{"compound": "amorphous Al44As11Se45 (at.%)", "method": "ML-r2SCAN+rVV10", "remark": "a learned potential made the glass", "per-atom formation energy [eV atom⁻¹]": -0.75}
{"compound": "Al2Sn3N4 (01-18)", "space_group": "R3m", "method": "an ML model of the study of adsorption in HSE06+D4 (starting from r2SCAN's structures)", "E_ads(F) from HSE06+D4 [eV]": -1.43}
{"compound": "Mn4CrFeF14", "space_group": "Pnnm", "method": "ML-r2SCAN+U", "shear modulus G [GPa]": 28.2}
{"compound": "Ta4ZnGeC2", "space_group": "P-6m2", "method": "ML-r²SCAN", "Drude plasma energy ħΩ_p [eV]": 3.89}
{"compound": "a-Hf0.8Sc0.2O1.9/1L-WSe2 interface", "method": "ML-r2SCAN with hybrid band edges", "remark": "a learned potential made the glass; this method failed a lab check", "electron tunneling barrier [eV]": 1.64}
{"compound": "body-centered cubic W", "system": "iron dissolved at low concentration", "method": "ML-r²SCAN", "impurity solution energy relative to its pure element [eV]": 0.96}
{"compound": "La0.5Bi0.5InO3/PbHfO3 interface grown on NdScO3(001)", "method": "an ML model of a dielectric-dependent hybrid + spin-orbit coupling", "remark": "this method failed a lab check", "valence band offset ΔE_v (positive if lower in PbHfO3) [eV]": -0.09}
{"compound": "amorphous Si91Al9 oxide", "method": "ML-r2SCAN+rVV10", "remark": "a learned potential made the glass", "per-atom formation energy [eV atom⁻¹]": -2.98}
{"compound": "two-layer TaMoTe4", "method": "ML-r2SCAN+rVV10", "remark": "this method failed a lab check", "work of separation W_sep [J/m^2]": 0.368}
{"compound": "Pnma PrScO3(100) on R-3c LaAlO3(10-14)", "method": "ML-r2SCAN+rVV10 with HSE06 band edges", "remark": "4f levels left out", "valence band offset ΔE_v (positive if lower in LaAlO3) [eV]": -0.05}
{"compound": "CaHf3Co4S4", "space_group": "P-42m", "method": "ML-r²SCAN", "estimated energy gap [eV]": 0.00}
{"compound": "LiZr2(PO4)3", "space_group": "R-3c", "method": "ML-r²SCAN", "estimated energy gap [eV]": 4.98}
{"compound": "In2AlAsS3", "space_group": "Cm", "system": "(010) surface", "method": "ML-r2SCAN+rVV10", "ionization potential [eV]": 5.91}
{"compound": "amorphous Nb50Ta25C20Al5 oxide", "method": "ML-r2SCAN+rVV10", "remark": "a learned potential made the glass", "gravimetric density [g/cc]": 4.71}
{"compound": "Y2MgO (0001)", "space_group": "R-3m", "method": "ML-r2SCAN+rVV10", "surface energy σ [J/m^2]": 1.13}
{"compound": "Pm-3m TiIr3 (100)/P-3m1 CaZn2As2 (10-11) interface", "method": "ML-r2SCAN+rVV10 with HSE06 band edges", "remark": "this method failed a lab check", "Schottky barrier Φ_n [eV]": 0.64}
{"compound": "ScWAs3 (1 0 0)", "space_group": "Pbcm", "method": "ML-r2SCAN+rVV10", "surface energy σ [J/m^2]": 1.19}
{"compound": "largely disordered NiSc on top of a-HfO2", "method": "ML-r²SCAN", "remark": "a learned potential made the glass", "unrelaxed W_ad [J/m^2]": 4.15}
{"compound": "HoGaO3", "space_group": "Ia-3", "method": "ML-r²SCAN", "remark": "without LO-TO splitting", "highest optical phonon frequency at Γ [1/cm]": 689}
{"compound": "P63/mmc Ti (10-10)/Cmce Ba2PdF6 (100) interface", "method": "ML-r2SCAN+rVV10 with HSE06 band edges", "remark": "this method failed a lab check", "Schottky barrier Φ_n [eV]": 0.98}
{"compound": "Sn2MoHOsO9", "space_group": "P-1", "method": "ML-r²SCAN", "estimated energy gap [eV]": 0.36}
{"compound": "a-Si0.8Ta0.2O2.1/Si interface", "method": "ML-r2SCAN with hybrid band edges", "remark": "a learned potential made the glass; this method failed a lab check", "electron tunneling barrier [eV]": 1.93}
{"compound": "amorphous W35As29Te36 (at.%)", "method": "ML-r2SCAN+rVV10", "remark": "a learned potential made the glass", "Young's modulus [GPa]": 48.2}
{"compound": "Cs2ZnS2", "space_group": "P42212", "method": "ML-r²SCAN", "heat of formation [eV atom⁻¹]": -1.23}